Surrogate-model predictions for possibly hypothetical materials (not calculations)

ML-r2SCAN+U shifted to the HSE06 gap predicts that monoclinic CrNaCs2O4 [Cc, #9] has an ideal solar cell efficiency for a 0.5 μm thick absorber with direct absorption only of 3.5 %.

ML-r²SCAN gives orthorhombic Nb13Ga2Ge4W5 [Pnma, #62] a formation energy per atom including spin-orbit coupling of -0.31 eV per atom.